All results below come from a machine-learned surrogate that estimates what the named method would give; none is a calculation or measurement. Some random noise has been added.

We consider interstitial F next to As at a site normally held by O in α-quartz SiO2, for which the estimated HSE06 pair dissociation energy (energy needed to split the neutral pair into isolated neutral defects) is 2.8 eV.
At the estimated HSE06 level, the pairing energy (isolated neutral defects minus neutral pair, positive if bound) for the nearest-neighbour pair of Cu occupying one Ti site and Hf at a site normally held by Ti in rutile TiO2 is 0.2 eV.
When HfO2 (P21/c) with P occupying one Hf site sitting right next to F at an interstitial site is treated with estimated HSE06, the binding energy (separated minus paired, all defects neutral) is 4.3 eV.
Note that the estimated HSE06 pairing energy (isolated neutral defects minus neutral pair, positive if bound) for a pair of adjacent defects in GeO2 (P42/mnm) comprising Cl at a site normally held by O and Sb on the Ge sublattice is 0.22 eV.
The estimated HSE06 value of the neutral binding energy (referenced to the two isolated neutral defects, positive if pairing is favoured) for the first-neighbour pair formed by F on the O sublattice and P occupying one Hf site in Hf0.5Zr0.5O2 in hafnia's polar orthorhombic form, with Hf and Zr in alternate (001) planes is about 0.90 eV.
The neutral complex binding energy obtained with estimated HSE06 for the Bi-on-Zn substitution next to Cl at a site normally held by Se in zinc-blende ZnSe is 1.2 eV.
[estimated HSE06] The association energy (energy released on pairing, with all species neutral) for Au at an interstitial site adjacent to one C atom in an interstitial position in zinc-blende BAs is 1.6 eV.
At the estimated HSE06 level, the pair dissociation energy (energy needed to split the neutral pair into isolated neutral defects) for Br substituting for O directly beside the Cd-on-Si substitution in SiO2 (P3221) is 7.5 eV.
For reference, the estimated HSE06 defect binding energy (pair and separate parts all uncharged, positive means bound) for the first-neighbour pair formed by one Bi atom in place of a host O atom and the Al_La substitutional defect in hexagonal La2O3 is 2.1 eV.
Modelling the Au interstitial directly beside Cu occupying one Ga site in zinc-blende GaP with estimated HSE06, one finds that the binding energy (cost of moving the two defects far apart, all species neutral) is about 1.5 eV.
Result for a defect pair in rutile TiO2 with substitutional S on the O site next to Ta at an interstitial site (remark: all defects neutral), estimated HSE06 level, pair binding energy: 0.21 eV.
